Surrogate-model predictions

crystal & space group & system & method & result \\
\hline
monoclinic HfO2 & P21/c & complex of Lu in place of one Hf atom and Na on the Hf site & ML-predicted HSE06 & fixed-charge binding energy for Lu_Hf(-1) + Na_Hf(-3) → Lu_Hf–Na_Hf(-4) -0.57 eV \\
4H-SiC & - & As occupying one C site paired with a single C atom replacing Si at nearest-neighbour distance & ML-predicted HSE06 & binding energy (positive if they attract) (As_C(+1) + C_Si(0) → As_C–C_Si(+1)) 1.23 eV \\
silicon & - & Au on Si's site next to Zn on Si's site & estimated HSE06 & neutral binding energy 1.68 eV \\
β-Ga2O3 & - & first-neighbour pair formed by the O interstitial and a vacancy on the Ga sublattice & ML-predicted HSE06 & binding energy (positive if they attract) (Fermi level at the conduction band's bottom) -1.01 eV \\
wurtzite GaN & - & nearest-neighbor pair of a Li interstitial and interstitial H & ML-estimated HSE06 & fixed-charge binding energy (q = 0) 1.02 eV \\